Machine-learning estimates, not calculations

Calculations on the Si_As-Li_i pair in zinc-blende GaAs (F-43m) with ML-estimated HSE06 yield a fixed-charge binding energy (q = 0) of 0.37 eV. Calculations on Se on O's site next to interstitial Li in α-quartz SiO2 (P3221) with ML-estimated HSE06 yield a defect-pair binding energy for Se_O(0) + Li_i(-1) → Se_O–Li_i(-1) of 1.12 eV. With ML-estimated HSE06, we obtain for Sc on the Al site beside Mg at a La site in rhombohedral LaAlO3 a charge-conserving binding energy for Mg_La(0) + Sc_Al(0) → Mg_La–Sc_Al(0) of 0.4 eV. Calculations on mobile interstitial In carrying total charge +1 in SiC (3C) with surrogate r2SCAN yield an activation energy for migration of 2.31 eV. Calculations on Co on interstitial sites in charge state +3 in La2O3 (P-3m1) (hexagonal) with estimated r2SCAN yield a migration barrier of 1.42 eV. With ML-predicted HSE06, we obtain for interstitial H beside a Ge_Al substitution in zinc-blende AlAs an association energy for Ge_Al(+1) + H_i(-1) → Ge_Al–H_i(0) of 0.68 eV. Calculations on the Mn_In substitutional defect immediately neighbouring N at a site normally held by P in zinc-blende InP with ML-predicted HSE06 (remark: shallow levels aren't counted) yield a (+1/0) level measured from the valence band maximum of 0.14 eV. With ML-estimated HSE06, we obtain for one Li atom in place of a host Hf atom as a nearest neighbour of Cu at an interstitial site in monoclinic HfO2 a binding energy evaluated at the conduction band's bottom of 0.27 eV. Calculations on a complex of a La_Zr substitution and an extra, interstitial O atom in HfZrO4 (Pc) (an ordered alloy) with estimated HSE06 (remark: shallow levels aren't counted) yield a thermodynamic +2/+1 level above the valence band of 0.65 eV. With ML-predicted HSE06, we obtain for C on O's site next to P on Si's site in hafnon (HfSiO4) a neutral complex dissociation energy of 4.63 eV. With ML-predicted HSE06, we obtain for the Mn_i-Ni_i pair in cubic BN (remark: shallow levels aren't counted) a transition level above valence band (+1/0) of 4.06 eV. With estimated HSE06, we obtain for the Fe_Ga-Si_Sb complex in zinc-blende GaSb (remark: shallow levels aren't counted) a E(-1/-2) − E_VBM of 0.17 eV.